Surrogate-model predictions

ScAuSn(100) [F$\bar{4}$3m]/lithium fluoride (100) [Fm$\bar{3}$m] junction by ML-predicted r²SCAN+rVV10 → work of separation 0.32 J/m2
P63/mmc AuSn(0001) on P6/mmm NbB2(10-11) by ML-predicted r²SCAN+rVV10 → work of separation 2.01 J/m2
ThIr$_{5}$(10$\bar{1}$0) [P6/mmm]/yttrium oxyfluoride (0001) [R$\bar{3}$m] junction by ML-predicted r²SCAN+rVV10 (remark: this method failed a lab check: work of separation) → work of separation 0.81 J/m2
cadmium diphosphide (100) [Pna2$_{1}$]/cesium auride (100) [Pm$\bar{3}$m] junction by ML-predicted r²SCAN+rVV10 → work of separation 0.72 J/m2
Im-3m V(100) on Imma Zn2SnO4(010) [spinel (110)] by ML-predicted r²SCAN+rVV10 (remark: this method failed a lab check: work of separation) → work of separation 4.24 J/m2
Fd-3m LaRu2(100) on Im-3m V(110) by ML-predicted r²SCAN+rVV10 → work of separation 4.17 J/m2
cesium oxide (0001) [R$\bar{3}$m]/lanthanum aluminate (0001) [R$\bar{3}$c] junction by ML-predicted r²SCAN+rVV10 → work of separation 0.66 J/m2
P-3m1 CaMg2Sb2(0001) on P4/nmm LaOF(100) by ML-predicted r²SCAN+rVV10 → work of separation 1.21 J/m2
magnesium(0001) on strontium hafnate (001) (orthorhombic perovskite structure) by ML-predicted r²SCAN+rVV10 (remark: this method failed a lab check: a work of adhesion's change between two substrates) → work of separation 0.93 J/m2
dinickel silicide (100) [Pnma]/BaMg$_{2}$As$_{2}$(0001) [P$\bar{3}$m1] junction by ML-predicted r²SCAN+rVV10 (remark: this method failed a lab check: work of separation) → work of separation 2.03 J/m2
P-3m1 Nd2O2S(0001) on I4/mmm Ca4Sb2O(001) by ML-predicted r²SCAN+rVV10 → work of separation 0.58 J/m2
niobium-tin(100) [Pm$\bar{3}$n]/nickel arsenide (10$\bar{1}$1) [P6$_{3}$/mmc] junction by ML-predicted r²SCAN+rVV10 → work of separation 3.52 J/m2
silver(100) [Fm$\bar{3}$m]/rubidium azide (001) [I4/mcm] junction by ML-predicted r²SCAN+rVV10 (remark: this method failed a lab check: work of separation) → work of separation 0.41 J/m2
cobalt aluminide (110) on sodium tantalate (010) (orthorhombic perovskite structure) by ML-predicted r²SCAN+rVV10 (remark: this method failed a lab check: a work of adhesion's change between two substrates) → work of separation 0.6 J/m2
Y$_{5}$Si$_{3}$(10$\bar{1}$0) [P6$_{3}$/mcm]/copper indium sulfide (103) [I$\bar{4}$2d] junction by ML-predicted r²SCAN+rVV10 (remark: this method failed a lab check: work of separation) → work of separation 2.81 J/m2
lanthanum(0001) [P6$_{3}$/mmc]/copper indium sulfide (101) [I$\bar{4}$2d] junction by ML-predicted r²SCAN+rVV10 (remark: this method failed a lab check: work of separation) → work of separation 2.31 J/m2
tungsten mononitride (10$\bar{1}$2) [P$\bar{6}$m2]/zirconium disilicide (021) [Cmcm] junction by ML-predicted r²SCAN+rVV10 → work of separation 3.89 J/m2
Nb$_{2}$Se$_{3}$(10$\bar{1}$) [P2$_{1}$/m]/titanium monosilicide (210) [Pnma] junction by ML-predicted r²SCAN+rVV10 → work of separation 0.9 J/m2
LaRu$_{2}$(110) [Fd$\bar{3}$m]/lanthanum hafnate (110) [Fd$\bar{3}$m] junction by ML-predicted r²SCAN+rVV10 (remark: this method failed a lab check: work of separation) → work of separation 1.34 J/m2
calcium(111) on zirconia(001) (baddeleyite structure) by ML-predicted r²SCAN+rVV10 (remark: this method failed a lab check: a work of adhesion's change between two substrates) → work of separation 1.7 J/m2
sodium iodide (100) [Fm$\bar{3}$m]/xenon(100) [Fm$\bar{3}$m] junction by ML-predicted r²SCAN+rVV10 → work of separation 0.14 J/m2
platinum diphosphide (100) [Pa$\bar{3}$]/tricalcium tungstate (001) [P2$_{1}$/c] junction by ML-predicted r²SCAN+rVV10 → work of separation 1.9 J/m2
CoPt(001) [P4/mmm]/Ba$_{2}$Nb$_{5}$O$_{9}$(001) [P4/mmm] junction by ML-predicted r²SCAN+rVV10 → work of separation 1.95 J/m2
CuAu(101) on TaN-ended TaN(10−11) (tungsten carbide structure) by ML-predicted r²SCAN+rVV10 (remark: this method has passed no lab check, and failed one on pairs that react) → work of separation 2.4 J/m2
carbon(0001) [P6$_{3}$/mmc]/molybdenum(111) [Im$\bar{3}$m] junction by ML-predicted r²SCAN+rVV10 → work of separation 1.1 J/m2
copper(I) chloride (110) [F$\bar{4}$3m]/ZrCoBi(110) [F$\bar{4}$3m] junction by ML-predicted r²SCAN+rVV10 → work of separation 1.3 J/m2
hafnium(0001) [P6$_{3}$/mmc]/lithium zinc phosphide (110) [F$\bar{4}$3m] junction by ML-predicted r²SCAN+rVV10 (remark: this method failed a lab check: work of separation) → work of separation 2.48 J/m2
Cmcm YGe3(010) on P4/nmm LaCuOS(101) by ML-predicted r²SCAN+rVV10 (remark: this method failed a lab check: work of separation) → work of separation 1.85 J/m2
vanadium monoboride (010) [Cmcm]/sodium(100) [Im$\bar{3}$m] junction by ML-predicted r²SCAN+rVV10 → work of separation 1.06 J/m2
potassium zinc fluoride (100) [Pm$\bar{3}$m]/rubidium selenide (111) [Fm$\bar{3}$m] junction by ML-predicted r²SCAN+rVV10 → work of separation 0.39 J/m2
R-3m PdCoO2(0001) on I4/mmm Ba4As2O(001) by ML-predicted r²SCAN+rVV10 (remark: this method failed a lab check: work of separation) → work of separation 2.26 J/m2
scandium aluminate (100) [Pnma]/indium oxide (110) [Ia$\bar{3}$] junction by ML-predicted r²SCAN+rVV10 → work of separation 2 J/m2